Surrogate-model predictions

At the estimated r²SCAN+rVV10 level, CdSe(110) [F4̄3m]/HfO₂(110) [Fm3̄m] shows a work of separation of 0.75 J/m².
According to estimated r²SCAN+rVV10, Ba₂PCl(0001) [R3̄m]/PtS₂(0001) [P3̄m1] has a work of separation of 0.25 J/m².
At the estimated r²SCAN+rVV10 level, V₈N(100) [P4₂/mnm]/Pd(110) [Fm3̄m] shows a work of separation of 4.98 J/m².
According to estimated r²SCAN+rVV10, YZn(100) [Pm3̄m]/Y₄C₅(110) [Pbam] has a work of separation of 2.29 J/m².